Neural-network predictions for known or invented materials:

We ran ML-r2SCAN on ScAg$_{2}$BO$_{4}$ (I4/m) (remark: without LO-TO splitting) and found that its highest zone-center phonon is 958 cm⁻¹.
When ZnAs$_{4}$O$_{8}$ (P$\bar{1}$) is calculated with ML-r2SCAN+U (remark: without LO-TO splitting), the highest zone-center phonon is 857 cm⁻¹.